Estimates, from a fitted model

For each compound: ML-estimated band gap [eV]; ML-estimated volume per atom [Å³]; ML-estimated melting temperature [K]
Sn0.92In0.08Se2 | 1.12 26 902
Al0.99Ga0.01As | 2.23 23 1902
Cd1 K1 Sm1 Te3 | 1.76 35 1254
Zn0.6Cd0.4Cr2Se4 | 1.24 21 1480
Cc Sr0.1Ba0.9LiB3S6 | 3.37 22 960
Ta0.5Hf0.44N0.56O1.5 | 2.26 11.4 2144
Eu1 La1 O9 W2 | 3.76 13.7 1720
Ba2 Cr1 Cu1 O6 | 1.34 14.6 1429
Zn3InS4Br | 2.92 22 1331
Li2In2ZrS5.98Se0.02 | 2.32 21 1223
Ag1 As1 N2 O8 | 3.26 13.1 463
Sr3Ca5Tc2O12 | 1.77 13.5 2093
Br1 Na3 O4 W1 | 4.80 17.6 1099
Rb2TeI5.22Cl0.78 | 1.44 42 777
LaCdBr0.19Cl0.81O2 | 3.87 17.8 1600
O3 P1 S3 Tm3 | 2.62 16.7 1623
EuIn0.06Ga1.94Te4 | 1.18 32 1123
P63mc Al0.62Ga0.38As | 2.14 23 1561
Co2 Ge1 Na2 S6 | 1.62 21 1048
C2 Na2 S4 | 3.10 21 648
Ge1 K8 Sb4 | 0.78 38 951
GaAs0.02P0.98 | 2.23 20 1648
Pb0.98Ge0.02O2 | 1.59 13.7 1326
Fd-3m RbTi0.21W1.79O6 | 3.29 14.9 1316